P-3m1 SrMg2Bi2(0001) on P63mc CdS(0001)A by ML-r2SCAN+rVV10 with HSE06 band edges => valence offset (film less substrate) 1.98 eV
PtYZn in #62, (112) face by ML-r²SCAN => work function 3.67 eV
CaDyGaO4 in #124 by ML-r²SCAN => bulk modulus 150 GPa
O22P2Si9 in #65 by ML-GGA-PBEsol => energy of formation -2.63 eV per atom
MgTi3Pd12 in P4/mmm, (111) surface by ML-r2SCAN+rVV10 => surface energy 2.19 J/m²
GeKS4Tb in #4 by ML-r2SCAN+rVV10 => shear modulus 17.3 GPa
hexagonal Ti2AlC(0001) grown on tetragonal TiH2(101), coincidence cell 2 by ML-r2SCAN+rVV10 (remark: this method failed a lab check) => work of separation 3.64 J/m²
alpha-zinc thioaluminate, 300 K by ML-r²SCAN => isotopically pure lattice thermal conductivity 12.3 W/(m K)